{"compound": "La-Si-Y-O glass (cation ratio La:Si:Y = 52:27:21)", "method": "an ML model of a learned potential", "density [g/cc]": 5.19}